Calculated results with some random noise added

- monoclinic HfO2, Al on Hf's site next to Si on Hf's site: approximate HSE06 binding energy (positive if they attract) (Al_Hf(0) + Si_Hf(0) → Al_Hf–Si_Hf(0)) 1.15 eV